Neural-network predictions for materials that may not exist:

## Rb₂ZrAs₂ [Ibam]
ML-r2SCAN+rVV10 results
remark: without LO-TO splitting
highest optical phonon frequency at Γ: 292 1/cm

## stack with a mixed oxide of europium (75%) and praseodymium (25%) between amorphous SiO₂ and amorphous HfO₂
ML-DFT (r2SCAN) results
remark: a learned potential made the glass; this method failed a lab check; the HfO2 is largely crystalline
threshold voltage shift ΔV_th: -0.46 V

## Hf₅IrC₆ [C2/m]
ML-DFT (r2SCAN) results
predicted E_gap: 0.0 eV

## AgTi₂(AsO₄)₃(101̄4) surface [R3̄c], from the bulk band edges
ML-DFT (r2SCAN) results
ionization energy: 7.1 eV